{"compound": "intermetallic ZrPtGa", "space_group": "Pnma", "system": "(111) facet", "method": "an ML model of the study of adsorption in HSE06 (starting from r2SCAN+rVV10's structures)", "ΔE_O* (HSE06) [eV]": -1.82}